Rough figures, taken from calculations and perturbed at random.

Note on a complex of Al-site Mg and H in an interstitial position (Mg$_{Al}$–H$_{i}$) in wurtzite AlN (P6$_{3}$mc, #186): (2-/0) CTL above the VBM with approximate hybrid DFT (HSE06) is about 3.8 eV.
Approximate DFT (r2SCAN) segregation energy from bulk AlAs for substitutional Mn on the Al or Ga site at the AlAs/GaAs(001) heterointerface (2D concentration of 1.56×10¹⁴ atoms per cm²): -0.06 eV.
Approximate r2SCAN+rVV10 with HSE06 band edges puts the E$_{v}$(ZrSSe) - E$_{v}$(MoTeS) for a bilayer with MoTeS on top of ZrSSe (remark: this method failed a lab check: barrier for holes) at 0.0 eV.
Evaluating the E$_{c}$(AlAs$_{0.5625}$P$_{0.4375}$) - E$_{c}$(In$_{0.3125}$Al$_{0.6875}$P) for In$_{x}$Al$_{1-x}$P (x = 0.3125)/AlAs$_{1-x}$P$_{x}$ (x = 0.4375) on GaAs(001) with approximate HSE06 with spin–orbit coupling gives about -0.28 eV.
Question: For the NdScO$_{3}$(001)/YScO$_{3}$(001) heterojunction (remark: 4f levels left out), what is the E$_{c}$(NdScO$_{3}$) - E$_{c}$(YScO$_{3}$) in approximate r2SCAN+rVV10 with HSE06 band edges? Answer: 0.17 eV.
Here the dopant segregation energy (interface minus Si bulk) for Te substituting for Si at the interface between GaP and the Si(001) substrate (2D concentration of 1.69×10¹⁴ atoms per cm²) is given by approximate DFT (r2SCAN) as -0.27 eV.
For the Ge–vacancy pair moving on the Sc sublattice in Sc$_{2}$O$_{3}$ (Ia$\bar{3}$, #206, bixbyite, 2- charge state), the highest TS energy among impurity hops expected from approximate hybrid DFT (HSE06) is 1.8 eV.
Entry for In in place of Ge or Si at the interface of Si0.5Ge0.5 on Si(110) (1.19×10¹⁴ per cm²) (remark: the alloy is an ordered stand-in): approximate hybrid DFT (HSE06) relative energy E$_{rel}$ on an interior Si lattice site (main interface site taken as zero) = about 0.28 eV.
We consider a complex of La-site Sr and a vacant O site (Sr$_{La}$–Va$_{O}$) in hexagonal La$_{2}$O$_{3}$ (P$\bar{3}$m1, #164), for which the approximate hybrid DFT (HSE06) metastable (2-/-) CTL below the CBM is about 0.23 eV.
Turning to In0.25Al0.75P/AlAs0.75P0.25 on AlAs(001), the approximate HSE06 with spin–orbit coupling E$_{v}$(In$_{0.25}$Al$_{0.75}$P) - E$_{v}$(AlAs$_{0.75}$P$_{0.25}$) amounts to -0.2 eV.
Approximate hybrid DFT (HSE06) association energy (isolated defects minus complex) for neutral pair from neutral constituents for a complex of Ga-site Ca and O-site F (Ca$_{Ga}$–F$_{O}$) in monoclinic Ga$_{2}$O$_{3}$: about 4.2 eV.
The table lists the approximate r2SCAN+rVV10 with HSE06 band edges E$_{c}$(PbSe) - E$_{c}$(Ca$_{2}$SiO$_{4}$) for the PbSe(110)/Ca$_{2}$SiO$_{4}$(100) heterojunction as -2.57 eV.
Note on the S–vacancy pair moving on the O sublattice in TiO$_{2}$ (I4$_{1}$/amd, #141, anatase, 2+ charge state): migration barrier in all three dimensions with approximate hybrid DFT (HSE06) is 1.96 eV.
The short answer is that the approximate hybrid DFT (HSE06) association energy (isolated defects minus complex) for (Y$_{Al}$–Y$_{Al}$) (q = 0) from Y$_{Al}$ (q = 0) + Y$_{Al}$ (q = 0) for a complex of Al-site Y and Al-site Y (Y$_{Al}$–Y$_{Al}$) in corundum (Al$_{2}$O$_{3}$) is about 0.1 eV.
If you need the separation work for SrS(100)/LiRhO$_{2}$(10$\bar{1}$4), approximate r2SCAN+rVV10 gives 1.40 J/m².
